# Properties predicted by machine learning for materials that may not exist

ML-DFT-r2SCAN gives the Ti$_{5}$Si$_{3}$/ZnO(0001) metal-semiconductor junction an interface energy of -2.02 J/m². ML-r2SCAN+rVV10 with HSE06 band edges gives a hydrogen interstitial defect in Mg$_{2}$In$_{2}$SeS$_{4}$ [P$\bar{3}$m1] (growth conditions giving the lowest defect formation energy) (remark: further charges may be stable) a formation energy with Fermi level in mid gap of 1.03 eV. ML-r2SCAN+rVV10 gives the CuAl$_{2}$(211) (I4/mcm)/FeSe$_{2}$(001) (Pnnm) interface (remark: this method failed a lab check) a work of separation of 1.73 J/m². ML-DFT-r2SCAN predicts that the Au$_{3}$Zn/GaN(000$\bar{1}$) metal-semiconductor junction has an interface energy of 1.01 J/m². ML-DFT-r2SCAN predicts that Hf$_{3}$Ni on a-SiO$_{2}$ (remark: a learned potential made the glass) has a unrelaxed work of separation of 3.07 J/m². ML-r2SCAN+rVV10 predicts that 48.5SnO$_{2}$·33.1ZnO·13.6In$_{2}$O$_{3}$·4.7Ga$_{2}$O$_{3}$ glass (remark: a learned potential made the glass) has a density of 6.40 g/cm³. ML-DFT-r2SCAN gives TaTi$_{12}$Nb$_{2}$C$_{4}$N$_{8}$ [Amm2] a formation energy of -1.46 eV per atom. ML-DFT-r2SCAN predicts that Y$_{8}$Ta$_{3}$Nb$_{3}$Sn$_{4}$ [P4$_{2}$/mmc] has a plasma frequency of 2.08 eV.